CsZnPO4 (Pnma) was studied in ML-HSE06, where its high-frequency dielectric constant ε_∞ equals 2.48.
Within ML-HSE06, Ba2SiSe4 (P21/m) is found to have a high-frequency dielectric constant ε_∞ of 4.97.
Within ML-r²SCAN, Zn3O2S (Cc) is found to have a high-frequency dielectric constant ε_∞ of 4.95.
Within ML-r2SCAN+U and HSE06, Ba3BeW2O9 (C2) is found to have a high-frequency dielectric constant ε_∞ of 5.17.